Estimated by a model fitted to DFT

We ran ML-predicted r2SCAN+rVV10 on cubic Mg₂Ge (111) deposited on trigonal CaMg₂As₂ (0001) and found that its work of separation is 1.56 J m-2.
When rhombohedral Ba₃As₂O₈ (0001) deposited on cubic Ca₃BiN (110) is calculated with ML-predicted r2SCAN+rVV10, the work of separation is 0.79 J m-2.
We ran ML-predicted r2SCAN+rVV10 on the interface between Mg (0001) and SiC (101̄0) (4H structure) (remark: this method failed its lab check) and found that its work of separation is 2.4 J m-2.
When I-42d SiO2(001) on P43212 ZnP2(001) is calculated with ML-predicted r2SCAN+rVV10, the work of separation is 1.83 J m-2.